At the ML-r2SCAN level, monoclinic ordered Cd0.5Zn0.5Ru [C2/m] shows a ρ(300 K) of 24.8 μΩ-cm.
According to ML-PBEsol, tetragonal Ni9ScGe2 [P4/mmm] has a ρ(300 K) of 35.9 μΩ-cm.
At the ML-PBEsol level, Y12Ga4Ir13Ru2 [Immm] shows a ρ(300 K) of 52 μΩ-cm.
According to ML-r2SCAN, monoclinic RhNiSe4 [P2/m] has a ρ(300 K) of 41.8 μΩ-cm.
According to ML-PBEsol+SOC, Ir3Mo [P2/m] has a ρ(300 K) of 13.2 μΩ-cm.
At the ML-r2SCAN level, cubic Zn3Ti [Pm-3m] shows a ρ(300 K) of 23.0 μΩ-cm.
According to ML-r2SCAN, Nb2NH [P-3m1] has a ρ(300 K) of 20.9 μΩ-cm.
According to ML-r2SCAN, cubic Nb3AlN4 [Pm-3m] has a ρ(300 K) of 34.5 μΩ-cm.